Machine-learning estimates, not calculations

- tetragonal ZrSiS (001) on top of hexagonal InN (0001)B: ML-estimated r2SCAN+rVV10 (remark: this method failed a lab check: work of separation) work of separation 1.01 J/m²
- tetragonal Sn (110) on top of triclinic In4Sn3O12 (001): ML-estimated r2SCAN+rVV10 (remark: this method failed a lab check: work of separation) work of separation 1.43 J/m²
- rhombohedral LaCuO3 (01-12) on top of orthorhombic Bi2MoO6 (110): ML-estimated r2SCAN+rVV10 (remark: this method failed a lab check: work of separation) work of separation 1.11 J/m²
- orthorhombic Pd7Se4 (100) on top of orthorhombic CdP2 (100): ML-estimated r2SCAN+rVV10 (remark: this method failed a lab check: work of separation) work of separation 1.62 J/m²
- R-3 BaSnF6(01-12) on I4/mmm Ba4Sb2O(001): ML-estimated r2SCAN+rVV10 work of separation 0.47 J/m²
- rhombohedral CaSnO3 (01-12) on top of cubic GaP (110): ML-estimated r2SCAN+rVV10 work of separation 1.23 J/m²
- Im-3m W(110) on Fm-3m CsH(100): ML-estimated r2SCAN+rVV10 (remark: this method failed a lab check: work of separation) work of separation 0.98 J/m²
- cubic PdGa (100) on top of tetragonal YB4 (001): ML-estimated r2SCAN+rVV10 work of separation 2.77 J/m²
- tetragonal Gd2BiO2 (001) on top of cubic Ge (110): ML-estimated r2SCAN+rVV10 (remark: this method failed a lab check: work of separation) work of separation 2.33 J/m²
- cubic InP (100) on top of tetragonal CaHI (001): ML-estimated r2SCAN+rVV10 work of separation 0.3 J/m²
- cubic CoGa (110) on top of tetragonal CuAlS2 (101): ML-estimated r2SCAN+rVV10 (remark: this method failed a lab check: work of separation) work of separation 1.15 J/m²
- I-42d SiO2(101) on Cmc21 Si2N2O(010): ML-estimated r2SCAN+rVV10 work of separation 2.88 J/m²
- P6222 NbGe2(10-10) on Cmcm Sr2Ta2O7(010): ML-estimated r2SCAN+rVV10 (remark: this method failed a lab check: work of separation) work of separation 1.08 J/m²
- I-4 Ti3Ge(110) on Pm-3m TbHg(100): ML-estimated r2SCAN+rVV10 work of separation 2.82 J/m²
- tetragonal MoO2 (001) on top of tetragonal TiAl3 (001): ML-estimated r2SCAN+rVV10 work of separation 2.9 J/m²
- orthorhombic CaTi2O4 (001) on top of tetragonal In (101): ML-estimated r2SCAN+rVV10 work of separation 1.27 J/m²
- cubic Cu (100) on top of hexagonal Sr (10-11): ML-estimated r2SCAN+rVV10 work of separation 1.86 J/m²
- Pnma PtSi(101) on Cmcm Pd3S(001): ML-estimated r2SCAN+rVV10 work of separation 2.87 J/m²
- tetragonal Co2B (110) on top of hexagonal Ti3AlC2 (0001): ML-estimated r2SCAN+rVV10 work of separation 5.21 J/m²
- Fm-3m NiSi2(111) on Pm-3m YB6(111): ML-estimated r2SCAN+rVV10 work of separation 1.73 J/m²
- rhombohedral As (0001) on top of rhombohedral RbTmO2 (10-14): ML-estimated r2SCAN+rVV10 (remark: this method failed a lab check: work of separation) work of separation 0.42 J/m²
- cubic LaMg (110) on top of orthorhombic InGaN2 (100) [wurtzite (11-20)]: ML-estimated r2SCAN+rVV10 (remark: this method failed a lab check: work of separation) work of separation 2.54 J/m²
- P63/mmc Nb2GaC(0001) on I4/mcm Co2B(110): ML-estimated r2SCAN+rVV10 work of separation 5.24 J/m²
- hexagonal Cd (0001) on top of W (111) [Pm-3n]: ML-estimated r2SCAN+rVV10 work of separation 2.94 J/m²
- La2O3 (0001) (A-type sesquioxide type) covered by Ca (111): ML-estimated r2SCAN+rVV10 (remark: this method failed a lab check: a work of adhesion's change between two substrates) work of separation 1.14 J/m²
- cubic NbO (100) on top of hexagonal WN (10-10): ML-estimated r2SCAN+rVV10 work of separation 4.43 J/m²
- ZrO2 (210) (polar orthorhombic hafnia structure) covered by Be (0001): ML-estimated r2SCAN+rVV10 (remark: this method failed a lab check: a work of adhesion's change between two substrates) work of separation 1.19 J/m²
- orthorhombic PtGe2 (110) on top of cubic RuTe2 (100): ML-estimated r2SCAN+rVV10 (remark: this method failed a lab check: work of separation) work of separation 1.25 J/m²
- P4/mmm TiAl(101) on Pmmn RuB2(001): ML-estimated r2SCAN+rVV10 work of separation 4.65 J/m²
- Ag(001) on BaWO4(001) (scheelite structure): ML-estimated r2SCAN+rVV10 (remark: this method failed a lab check: a work of adhesion's change between two substrates) work of separation 0.5 J/m²
- cubic V3Si (100) on top of trigonal Tm2O2S (0001): ML-estimated r2SCAN+rVV10 (remark: this method failed a lab check: work of separation) work of separation 2.29 J/m²
- cubic BaTe (100) on top of monoclinic InTaO4 (010): ML-estimated r2SCAN+rVV10 work of separation 1.34 J/m²